Machine-learning estimates, not calculations

Within estimated r2SCAN, vacancy-mediated Ga_Ge (V_Ge partner) [+1] in Ge (Fd-3m) (diamond-cubic) is found to have a migration energy of 1 eV.
Within ML-HSE06, a C_O substitution next to a Li_i interstitial in α-quartz SiO2 (P3221) is found to have a binding energy (positive if they attract) (Fermi level at the conduction band's bottom) of 1.07 eV.
A C vacancy paired with a Cl_i interstitial in 4H-SiC (P63mc) was studied in ML-HSE06, where its fixed-charge binding energy for v_C(+2) + Cl_i(+1) → v_C–Cl_i(+3) equals 1.15 eV.
Within estimated HSE06, O on S's site next to interstitial C in bulk 2H-MoS2 is found to have an association energy for O_S(0) + C_i(0) → O_S–C_i(0) of 0.81 eV.